Estimates, from a fitted model

Table. ML-estimated elastic stiffness constant C12 [gigapascals].
Mo5GeB2 | 160
Cr<sub>0.97</sub>Cu<sub>0.03</sub> | 74
Zr<sub>0.4</sub>Hf<sub>0.6</sub>Br<sub>2.87</sub> | 10
HfMnO<sub>3</sub> (R-3c) | 140
Ca2.96Mg0.04Fe1.96Al0.04Si3O12 | 90
ordered K<sub>0.5</sub>Cs<sub>0.5</sub>Cl | 7.9
Tb<sub>2</sub>Te<sub>3</sub> | 30
Mg<sub>0.04</sub>Hg<sub>0.96</sub>S | 36
Fe<sub>0.74</sub>Ni<sub>0.26</sub> | 120
Cl<sub>4</sub>DyTl | 15
Zr<sub>0.5</sub>Hf<sub>0.5</sub> | 73
Cu<sub>3</sub>N<sub>10</sub>Zr | 34
Na4V5CdClO15 | 34
AgLaSe<sub>2</sub> | 45
B<sub>2</sub>CCu<sub>2</sub>Ho | 120
Ti0.9Ga0.1 | 74
CdCu | 90
CsRuBr4 | 10
CaSe<sub>3</sub>Ti | 36
Au<sub>2</sub>MnPd<sub>3</sub>Zn | 120
C<sub>10</sub>MoSc<sub>12</sub> | 79
Sc4S3Si2O7 (I41/amd) | 100
Cs<sub>0.8</sub>K<sub>0.2</sub>Br | 8
SrS13 | 7.5
Li2.99Ag0.01As | 20
OsAlCl7 | 8
TlAs | 38
Fe<sub>0.5</sub>Ni<sub>3.5</sub> | 150